Surrogate-model predictions for known or invented materials (not first-principles results).

Calculations on rhombohedral LiSr₃VO₆ (space group R3̄c) with ML-r2SCAN yield a transverse sound velocity of 3.35 km/s.
With ML-r2SCAN, we obtain for rhombohedral Sc₄Ag₂InGa (space group R3̄m) a transverse sound velocity of 2.54 km/s.
With ML-r2SCAN, we obtain for Cd2B2O5 (space group P1) a transverse sound velocity of 2.49 km/s.
With ML-r2SCAN, we obtain for orthorhombic Y₃Pt₄Ga₄ (space group Immm) a transverse sound velocity of 1.59 km/s.